ML-r2SCAN meta-GGA gives the (10-12) Zr2Mn3C5 surface (P63/mmc) a vacuum work function of 3.99 eV.

ML-r2SCAN meta-GGA predicts that non-crystalline ZrO2-SiO2-Na2O (42.9 mol% SiO2 and 2 mol% Na2O, balance ZrO2) (remark: a learned potential made the glass) has an ε(0) of 12.2.